# Predictions of a model fitted to DFT

According to ML-DFT-r2SCAN, WLiAsO6 in P42nm, No. 102 has a conduction-band effective mass of 0.96 m_0.
According to ML-r2SCAN+rVV10, YAcGeCl2 in I-42m, No. 121 has a conduction-band effective mass of 0.35 m_0.
According to ML-DFT-r2SCAN, La2AlCrGe2S9 in P-1 has a conduction-band effective mass of 6.6 m_0.
According to ML-DFT-r2SCAN, MgB2(PO4)2(OH)2·8H2O in P-1, No. 2 has a conduction-band effective mass of 0.55 m_0.
At the ML-r2SCAN+U level, HgV2P4O14 in P-1, No. 2 shows a conduction-band effective mass of 7.6 m_0.
According to ML-DFT-r2SCAN, InLiOSe in P21, No. 4 has a conduction-band effective mass of 0.256 m_0.
According to ML-r2SCAN+rVV10, Sn2GaIn2TaO10 in P312, No. 149 has a conduction-band effective mass of 0.39 m_0.
According to ML-r2SCAN+rVV10, AlZnRbAs2 in P-1, No. 2 has a conduction-band effective mass of 0.32 m_0.
According to ML-r2SCAN+U, NdCa2AsO6 in C2/c, No. 15 has a conduction-band effective mass of 0.65 m_0.
According to ML-DFT-r2SCAN, Sc5CuS8 in P4/mmm, No. 123 has a conduction-band effective mass of 0.53 m_0.
According to ML-r2SCAN+rVV10, Na2RbSbCl8 in P-1, No. 2 has a conduction-band effective mass of 2.50 m_0.
At the ML-r2SCAN+rVV10 level, Ba4Se3S in R-3m, No. 166 shows a conduction-band effective mass of 0.44 m_0.
According to ML-DFT-r2SCAN, CrLi2PoO6 in Pnn2, No. 34 has a conduction-band effective mass of 5.6 m_0.
At the ML-DFT-r2SCAN level, SnGaCaH in P3m1, No. 156 shows a conduction-band effective mass of 0.249 m_0.
At the ML-DFT-r2SCAN level, Ir8Tl21Na3F48 in Immm, No. 71 shows a conduction-band effective mass of 1.55 m_0.
According to ML-DFT-r2SCAN, Rb2BaV2O7 in P-1 has a conduction-band effective mass of 15.2 m_0.
At the ML-r2SCAN+rVV10 level, O22H10N8PS8 in P-1 shows a conduction-band effective mass of 22.3 m_0.
At the ML-r2SCAN+rVV10 level, BaH2Cl4 in Fddd, No. 70 shows a conduction-band effective mass of 0.58 m_0.
According to ML-r2SCAN+rVV10, CsRb2Ag3Sb2 in R-3m has a conduction-band effective mass of 0.32 m_0.
At the ML-r2SCAN+rVV10 level, Si8Ge8H26IrNO6 in P-1, No. 2 shows a conduction-band effective mass of 1.73 m_0.
According to ML-DFT-r2SCAN, HfLa2SrO6 in R3, No. 146 has a conduction-band effective mass of 0.73 m_0.
According to ML-DFT-r2SCAN, Co5Mn5Ba12O26 in P-1, No. 2 has a conduction-band effective mass of 9.5 m_0.
According to ML-r2SCAN+U, MnNi(BF4)F2 in P-3m1 has a conduction-band effective mass of 24.5 m_0.
According to ML-r2SCAN+rVV10, Cs4TeO in P4/mmm, No. 123 has a conduction-band effective mass of 0.37 m_0.
According to ML-r2SCAN+rVV10, NbAgOCl4 in C2, No. 5 has a conduction-band effective mass of 2.47 m_0.
At the ML-r2SCAN+rVV10 level, ZrSnTe4 in Cmc21 shows a conduction-band effective mass of 0.46 m_0.
According to ML-DFT-r2SCAN, TaAgO3 in Pbcm, No. 57 has a conduction-band effective mass of 0.56 m_0.
According to ML-r2SCAN+rVV10, HgK2CsCl5 in Immm, No. 71 has a conduction-band effective mass of 0.61 m_0.
According to ML-DFT-r2SCAN, PdZn2Br6 in C2/m, No. 12 has a conduction-band effective mass of 4.1 m_0.
At the ML-r2SCAN+rVV10 level, AsTeSe2 in C2/c, No. 15 shows a conduction-band effective mass of 0.53 m_0.
At the ML-r2SCAN, without spin-orbit coupling, over all directions level, Zr5LaRb2O11N in P21/m, No. 11 shows a conduction-band effective mass of 1.92 m_0.
At the ML-DFT-r2SCAN level, LaAlIrF4 in P-1 shows a conduction-band effective mass of 1.42 m_0.